Output of a DFT surrogate for real and hypothetical materials (not simulated directly)

ML-r²SCAN run on Sr3Mg3In6Pt2O19 in P-1, #2 (remark: without LO-TO splitting) finished: maximum zone-center phonon frequency (no LO-TO splitting) = 654 cm-1
ML-HSE run on Fe15Ni3Po2W2O36 in C2/m, #12 finished: estimated Eg = 1.92 eV
ML-r²SCAN run on lutetium zirconium iron boride LuZrFe8B2 in P6/mmm, #191, Lu_Fe + Fe_Lu antisite pair, charge: 0 finished: energy cost of swapping two nearby atoms = 2.59 eV
ML-r2SCAN with HSE06 band edges run on YSb on GaN(10-10) (remark: this method failed a lab check) finished: Schottky barrier to the conduction band = 0.89 eV
ML-r²SCAN run on iridium rhodium antimonide IrRhSb in Pnma, #62, neutral Sb monovacancy, Sb-rich finished: defect formation enthalpy ΔHf = 2.96 eV
ML-r²SCAN run on intermetallic Sr2Au12Ga7 in P-6, #174 finished: ΔHf = -0.39 eV/atom
ML-GGA-PBEsol run on calcium nickel germanide CaNiGe3 in P1, #1 finished: K0 = 82 GPa
ML-HSE run on Cu2Si2O3I2 in C2, #5 finished: estimated Eg = 2.76 eV
ML-r2SCAN with HSE06 band edges run on magnesium orthogermanate in Imma, #74, Hf on the Ge site, in the growth that favours it most (remark: further charges may be stable) finished: formation energy with the Fermi level at midgap = 0.50 eV
ML-r²SCAN run on intermetallic Mo3Sn5 (001) surface in Pmm2, #25 finished: adsorption energy E_ads of S at the r2SCAN level = -1.51 eV
ML-r2SCAN, quasi-harmonic to first order run on intermetallic AgCu3 in P63/mmc, #194 finished: average linear CTE at 300 K (r2SCAN) = 17.8 ppm/°C
ML-r2SCAN+rVV10 with HSE06 band edges run on InAsS4 in I-4, #82, Fe on the As site (remark: further charges may be stable) finished: (0/-) thermodynamic transition level above the valence band edge = 1.38 eV